Estimates, from a fitted model

# ML-estimated lattice thermal conductivity [W/(m K)]; ML-estimated volume modulus [GPa]; ML-estimated coefficient of linear thermal expansion [10⁻⁶/K]; ML-estimated characteristic Debye temperature [K]; ML-estimated atomic volume [Å³]
Sr0.96Fe0.04Na2Te2 = 1.73 26.8 23.5 201 33.2
Zn2InAgSe4 = 2.28 53 7.1 219 24.9
SrPtMg (Pnma, No. 62) = 2.66 59 16.9 219 24.0
AlAs0.51Sb0.49 = 27.4 67 4.4 336 25.5
ZnTl2GeTe4 = 0.397 22.9 16.8 138 30.2
RuGe0.06Sb2Te0.94 (Im-3, No. 204) = 1.53 80 11.2 235 24.0
PrGaSi2 = 4.67 84 12.7 335 20.4
MnZnSb2 = 2.58 48.4 15.4 238 23.3